Task: estimate the ML model of the study of adsorption in HSE06+D4 (starting from r2SCAN's structures) result for a GaRhMg3(010) slab (Pmmn, orthorhombic).
Answer: energy of adsorption of hydrogen from D4-corrected HSE06 -0.44 eV

Task: estimate the ML-RPBE result for the (001) surface of Pd5Hg2In (I4/mmm).
Answer: S adsorption energy (RPBE) -0.52 eV